Machine-learning estimates for real and hypothetical materials

According to ML-r²SCAN, Lu4MnS7 (C2/m) has an effective mass of holes of 2.11 m₀.